Approximate values from a learned model:

Compound & Functional & Remark & Predicted Tauc band gap [eV] \\
\hline
amorphous AlSrPO$_x$ (Al:Sr:P = 48:29:23) & ML-r2SCAN with HSE06's shift & a learned potential made the glass; this method failed a lab check & 6.09 \\
amorphous zirconium yttrium zinc oxide (Y/(Zr+Y+Zn) = 0.05, Zn/(Zr+Y+Zn) = 0.02) & ML-r2SCAN with HSE06's shift & a learned potential made the glass; this method failed a lab check & 5.07 \\
amorphous Ta69Ge31 oxide & ML-r2SCAN with HSE06's shift & a learned potential made the glass; this method failed a lab check & 4.88 \\
amorphous Hf42Al30Nb14Si14 oxide & ML-r2SCAN with HSE06's shift & a learned potential made the glass; this method failed a lab check & 4.52 \\
amorphous Si67Zr33 oxynitride with 32% N & ML-r2SCAN with HSE06's shift & a learned potential made the glass; this method failed a lab check & 3.98 \\
amorphous P37Si27N21Zr15 oxide & ML-r2SCAN with HSE06's shift & a learned potential made the glass; this method failed a lab check & 5.05 \\
amorphous Ge–Sb–Te (23 at.% Ge, 3 at.% Sb and 74 at.% Te) & ML-r2SCAN with HSE06's shift & a learned potential made the glass; this method failed a lab check & 0.56 \\
amorphous Hf92Si8 oxynitride with 20% N & ML-r2SCAN with HSE06's shift & a learned potential made the glass; this method failed a lab check & 4.04 \\
amorphous Si82Zr9La9 oxide & ML-r2SCAN with HSE06's shift & a learned potential made the glass; this method failed a lab check & 6.15 \\
amorphous Zn87Ti7Al6 oxide & ML-r2SCAN with HSE06's shift & a learned potential made the glass; this method failed a lab check & 2.62 \\
amorphous BSiPO$_x$ (B:Si:P = 48:45:7) & ML-r2SCAN with HSE06's shift & a learned potential made the glass; this method failed a lab check & 8.10 \\
amorphous Si–Te–Se–S (32 at.% Si, 25 at.% Te, 16 at.% Se and 27 at.% S) & ML-r2SCAN with HSE06's shift & a learned potential made the glass; this method failed a lab check & 1.78 \\
amorphous Si45W44Zr11 oxide & ML-r2SCAN with HSE06's shift & a learned potential made the glass; this method failed a lab check & 4.37 \\
amorphous Zn30Ge30Ga22W18 oxide & ML-r2SCAN with HSE06's shift & a learned potential made the glass; this method failed a lab check & 4.18 \\
amorphous Al-O-N (N/(N+O) = 0.35) & ML-r2SCAN with HSE06's shift & a learned potential made the glass; this method failed a lab check & 4.39 \\
amorphous silicon hafnium germanium oxide (Hf/(Si+Hf+Ge) = 0.3, Ge/(Si+Hf+Ge) = 0.28) & ML-r2SCAN with HSE06's shift & a learned potential made the glass; this method failed a lab check & 5.72 \\